Estimates for ideal, clean interfaces

crystal  functional  remark  result
Cmcm CrB(010) on Pbca ZnSb(010)  surrogate r²SCAN+rVV10  this method failed a lab check: work of separation  separation work 2.54 J m-2
TiO2(101) (I41/amd) covered by YCo5(10-10) (P6/mmm)  surrogate r²SCAN+rVV10  this method failed a lab check: work of separation  separation work 2.23 J m-2
ThRh3(100) (Pm-3m) covered by Nb4N5(100) (I4/m)  surrogate r²SCAN+rVV10  -  separation work 3.48 J m-2
Ir(001) on Hf-ended SrHfO3(010) (orthorhombic perovskite structure)  surrogate r²SCAN+rVV10  this method failed a lab check: a work of adhesion's change between two substrates  ideal work of separation (W_sep) 1.8 J m-2
I-42d MgSiAs2(110) on I-42d AgGaSe2(110)  surrogate r²SCAN+rVV10  -  separation work 1.25 J m-2
LaRh2(111) (Fd-3m) covered by AlTi4N3(0001) (P63/mmc)  surrogate r²SCAN+rVV10  -  separation work 3.15 J m-2
Pm-3m HfIr3(111) on P63/m Ti3Se4(10-10)  surrogate r²SCAN+rVV10  -  separation work 2.46 J m-2
Ti5Al2C3(0001) (R-3m) covered by Sr(0001) (P63/mmc)  surrogate r²SCAN+rVV10  -  separation work 1.85 J m-2
Ti2AlC(0001) (P63/mmc) covered by YGa2(0001) (P6/mmm)  surrogate r²SCAN+rVV10  -  separation work 3.66 J m-2
RbH(110) (Fm-3m) covered by V2C(110) (Pbcn)  surrogate r²SCAN+rVV10  this method failed a lab check: work of separation  separation work 1.23 J m-2
CoCr2O4(110) (Fd-3m) covered by NbP(101) (I41md)  surrogate r²SCAN+rVV10  this method failed a lab check: work of separation  separation work 2.71 J m-2
I4/mmm Hf3Te2(001) on P63/mmc MnAs(10-11)  surrogate r²SCAN+rVV10  -  separation work 0.57 J m-2
Fd-3m YRh2(111) on R-3m NaRhO2(0001)  surrogate r²SCAN+rVV10  this method failed a lab check: work of separation  separation work 2.34 J m-2
ZrO2(110) (Fm-3m) covered by LaOF(100) (P4/nmm)  surrogate r²SCAN+rVV10  -  separation work 1.41 J m-2
Ba2CaWO6(112) (I4/m) covered by ThCl4(101) (I41/amd)  surrogate r²SCAN+rVV10  -  separation work 0.91 J m-2
CdSiAs2(110) (I-42d) covered by ScAl3(100) (Pm-3m)  surrogate r²SCAN+rVV10  this method failed a lab check: work of separation  separation work 1.47 J m-2
BaNiF6(10-10) (R-3m) covered by Ir(100) (Fm-3m)  surrogate r²SCAN+rVV10  this method failed a lab check: work of separation  separation work 1.19 J m-2
Fm-3m Rh(111) on Pm-3m SrHg(100)  surrogate r²SCAN+rVV10  -  separation work 2.82 J m-2
RuAs2(101) (Pnnm) covered by WN(10-10) (P-6m2)  surrogate r²SCAN+rVV10  this method failed a lab check: work of separation  separation work 1.09 J m-2
Zr2N2S(0001) (P63/mmc) covered by MoO2(010) (P21/c)  surrogate r²SCAN+rVV10  this method failed a lab check: work of separation  separation work 1.14 J m-2
MgBr2(0001) (P-3m1) covered by LaRh(010) (Cmcm)  surrogate r²SCAN+rVV10  this method failed a lab check: work of separation  separation work 0.34 J m-2
AlP(110) (F-43m) covered by MgF2(100) (P42/mnm)  surrogate r²SCAN+rVV10  -  separation work 1.04 J m-2
K2Te(111) (Fm-3m) covered by Nb3Pt(110) (Pm-3n)  surrogate r²SCAN+rVV10  this method failed a lab check: work of separation  separation work 0.97 J m-2
P-3m1 Ta2C(0001) on R-3 BaSnF6(10-10)  surrogate r²SCAN+rVV10  this method failed a lab check: work of separation  separation work 1.74 J m-2